# Properties predicted by machine learning (not simulated directly)

We ran ML-HSE06 on LiAl2O2N (Pmc2_1, no. 26) and found that its predicted band gap is 5.54 eV. When amorphous 33.3B2O3·48.5SiO2·18.2Al2O3 is calculated with ML-r²SCAN+rVV10 (remark: a learned potential made the glass), the energy of formation ΔE_f is -2.81 eV atom⁻¹. When a-Ge53Si20Te27 is calculated with ML-r²SCAN+rVV10 (remark: a learned potential made the glass), the energy of formation ΔE_f is 0.13 eV atom⁻¹. We ran ML-r²SCAN+rVV10 on a dilute Cu impurity in Sb (R-3m, no. 166) and found that its ΔH_sol (elemental solute reference) is 1.14 eV.